# A fitted model's guesses for real and hypothetical materials (not simulated directly)

Task: estimate the ML-r2SCAN+rVV10 result for Nb14.3Ti12.4Bi5.1O68.2 glass (remark: a learned potential made the glass).
Answer: Young's modulus 84 GPa

Task: estimate the ML-r2SCAN+rVV10 result for amorphous Ge49Hf21Fe30 (remark: a learned potential made the glass).
Answer: Young's modulus 102 GPa